Machine-learning estimates, not calculations

Formula, Theory, Remark, Work of separation [J/m²]
rhombohedral CaMgC2O6(10-14)/trigonal SrMg2N2(0001), ML-r²SCAN+rVV10, -, 0.69
Im-3m W(111) on R-3c LaAlO3(10-11), ML-r²SCAN+rVV10, this method failed a lab check: work of separation, 1.5
hexagonal Nb3Se4(10-10)/hexagonal La(0001), ML-r²SCAN+rVV10, -, 1.76
P-3m1 Ti2O(10-10) on Fd-3m C(100), ML-r²SCAN+rVV10, this method failed a lab check: work of separation, 6.94
L21 Co2FeAl(111)/hexagonal Zr3Al3C5(0001), ML-r²SCAN+rVV10, -, 3.19
P63/mmc Ti(0001) on Fm-3m PtIn2(110), ML-r²SCAN+rVV10, -, 3.22
tetragonal PrOBr(001)/rhombohedral NaYS2(0001), ML-r²SCAN+rVV10, -, 0.24
tetragonal Ni3P(110)/orthorhombic Cu2SnTe3(010), ML-r²SCAN+rVV10, -, 1.28
B2 TiTc(100)/kesterite Cu2ZnSnS4(001), ML-r²SCAN+rVV10, this method failed a lab check: work of separation, 3.3
Pbam Ru5Si3(100) on Pm-3m SrHg(111), ML-r²SCAN+rVV10, -, 2.41
I-4 Zr3Te(100) on Fm-3m TbAs(100), ML-r²SCAN+rVV10, -, 1.9
tetragonal ZnF2(100)/rhombohedral InF3(01-12), ML-r²SCAN+rVV10, -, 0.95
Mg(0001)/ZrO2(210) (polar orthorhombic hafnia type), ML-r²SCAN+rVV10, this method failed a lab check: a work of adhesion's change between two substrates, 1.14
tetragonal Co2B(110)/CrB-type NiB(010), ML-r²SCAN+rVV10, -, 4.2
C2/m Nb6C5(11-1) on R-3m Y2C(0001), ML-r²SCAN+rVV10, -, 2.88
P63/mmc Dy(10-10) on Pm-3n Mo3Ge(100), ML-r²SCAN+rVV10, -, 3.43